Machine-learning estimates, not calculations

[estimated r2SCAN+rVV10] hexagonal GaN (10-10) with a cubic CaTe (100) overlayer: work of separation = 0.72 J/m²
[estimated r2SCAN+rVV10] tetragonal MoO2 (100) with an orthorhombic MoP2 (010) overlayer: work of separation = 1.51 J/m²
[estimated r2SCAN+rVV10] cubic Li3Sb (111) with a tetragonal RuO2 (101) overlayer (remark: this method failed a lab check: work of separation): work of separation = 1.68 J/m²
[estimated r2SCAN+rVV10] cubic NdTe (100) with a cubic Ti3AlN (110) overlayer: work of separation = 2.2 J/m²
[estimated r2SCAN+rVV10] cubic ScS (100) with a cubic Pt (111) overlayer: work of separation = 3.21 J/m²
[estimated r2SCAN+rVV10] rhombohedral SmSI (0001) with a monoclinic HfTe3 (001) overlayer (remark: this method failed a lab check: work of separation): work of separation = 0.21 J/m²
[estimated r2SCAN+rVV10] Pm-3m VIr3(100) on I4/mmm HfH2(101): work of separation = 4.39 J/m²
[estimated r2SCAN+rVV10] rhombohedral InBO3 (10-11) with a cubic V3Sb (110) overlayer (remark: this method failed a lab check: work of separation): work of separation = 2.84 J/m²
[estimated r2SCAN+rVV10] cubic ZnS (100) with a tetragonal W2B (001) overlayer (remark: this method failed a lab check: work of separation): work of separation = 3.05 J/m²
[estimated r2SCAN+rVV10] orthorhombic KNbO3 (100) with a cubic ScAs (100) overlayer (remark: this method failed a lab check: work of separation): work of separation = 0.52 J/m²
[estimated r2SCAN+rVV10] Hf (0001) on top of InTaO4 (010) (wolframite structure) (remark: this method failed a lab check: a work of adhesion's change between two substrates): work of separation = 3.33 J/m²
[estimated r2SCAN+rVV10] Ru (0001) on top of YB2 (10−11) (aluminium diboride structure) (remark: this method has passed no lab check, and failed one on pairs that react): work of separation = 3.93 J/m²
[estimated r2SCAN+rVV10] Fm-3m Ni(100) on I4/mcm W5Si3(110): work of separation = 5.03 J/m²
[estimated r2SCAN+rVV10] rhombohedral RbYS2 (10-14) with a cubic La (100) overlayer (remark: this method failed a lab check: work of separation): work of separation = 0.85 J/m²
[estimated r2SCAN+rVV10] V (110) on top of LaAlO3 (10−10) (rhombohedral perovskite structure) (remark: this method failed a lab check: a work of adhesion's change between two substrates): work of separation = 2.01 J/m²
[estimated r2SCAN+rVV10] tetragonal Y2BiO2 (103) with a hexagonal ZrTe (10-11) overlayer: work of separation = 1.57 J/m²
[estimated r2SCAN+rVV10] cubic SrO (100) with a tetragonal ScPO4 (110) overlayer: work of separation = 0.46 J/m²
[estimated r2SCAN+rVV10] R-3 ZnSnF6(01-12) on Pnma GdScO3(110): work of separation = 1.16 J/m²
[estimated r2SCAN+rVV10] hexagonal BN (0001) with a hexagonal Pt2B (0001) overlayer (remark: this method failed a lab check: work of separation): work of separation = 0.51 J/m²
[estimated r2SCAN+rVV10] cubic Cu (111) with a cubic Pt (110) overlayer: work of separation = 4 J/m²
[estimated r2SCAN+rVV10] orthorhombic GeF2 (101) with a tetragonal Hf2Ge (112) overlayer (remark: this method failed a lab check: work of separation): work of separation = 3 J/m²
[estimated r2SCAN+rVV10] cubic PbF2 (110) with a tetragonal CuAlTe2 (001) overlayer: work of separation = 0.32 J/m²
[estimated r2SCAN+rVV10] orthorhombic InGaN2 (010) [wurtzite (10-10)] with a cubic CoAl2O4 (111) overlayer: work of separation = 1.69 J/m²
[estimated r2SCAN+rVV10] I4/m Hf5Te4(110) on P-421c Pd4Se(110): work of separation = 2.53 J/m²